Compound	Space group	Theory	650 nm reflectance [%]
ScZr2NiPt2Al3	Amm2, No. 38	ML-r2SCAN meta-GGA	57
TiMn2Nb2Ga12Si	C2/m	ML-r2SCAN meta-GGA	56
Ca3Cu8Ni4Au3	Pm, No. 6	ML-r2SCAN meta-GGA	62
Al4Sb4Ga	I4/mmm	ML-r2SCAN meta-GGA	56
ordered W1.5Mo0.5Mn	P4/mmm, No. 123	ML-r2SCAN meta-GGA	61
CaY5Al4	P4/mmm, No. 123	ML-r2SCAN meta-GGA	59
Lu2Cu15Ti2	R-3m	ML-r2SCAN meta-GGA	64
InSn8Se11S	Pm	ML-r2SCAN+rVV10	42
Hf2Mg5Si2Mo	P4/mbm	ML-r2SCAN meta-GGA	53
SrCo2P2	I4/mmm, No. 139	ML-r2SCAN meta-GGA	46
TaV3Ga2C2	P3m1, No. 156	ML-r2SCAN meta-GGA	48
MgCuSi	P6_3/mmc, No. 194	ML-r2SCAN meta-GGA	54
Ni2IrPdAu2	P4mm, No. 99	ML-r2SCAN meta-GGA	72
Y6SbTe2S3	C2/m, No. 12	ML-r2SCAN+rVV10	41
MgCa2Ge	P4/mmm	ML-r2SCAN meta-GGA	51
ScTiLuZn	F-43m, No. 216	ML-r2SCAN meta-GGA	53
YNi4Ir4	P4/m, No. 83	ML-r2SCAN meta-GGA	68
SrScMg2Ga2	P-3m1, No. 164	ML-r2SCAN meta-GGA	53
Ca2MgAu4Sn3	P-4m2, No. 115	ML-r2SCAN meta-GGA	53
TiPd2Tl	I4/mmm, No. 139	ML-r2SCAN meta-GGA	54
ScVInGaW7	Imm2	ML-r2SCAN meta-GGA	56
Hf4Co2AsC	Pm, No. 6	ML-r2SCAN meta-GGA	51
PdCuAuMg	F-43m, No. 216	ML-r2SCAN meta-GGA	73
PtPd2Sb4	C2/m, No. 12	ML-r2SCAN meta-GGA	65